Machine-learning estimates, not calculations

Pnma Bi2S3(100) on R-3m CsICl2(01-12); estimated r2SCAN+rVV10; work of separation W_sep: 0.21 J/m²
Au(111) on OsO2(101); estimated r2SCAN+rVV10 (remark: this method has passed no lab check, and failed one on pairs that react); work of separation W_sep: 1.4 J/m²
rhombohedral Ti5Al2C3(0001)/CsCl-type TbMg(110) stack; estimated r2SCAN+rVV10; work of separation W_sep: 2.7 J/m²
tetragonal Nb5Se4(110)/face-centered cubic Al(111) stack; estimated r2SCAN+rVV10; work of separation W_sep: 1.13 J/m²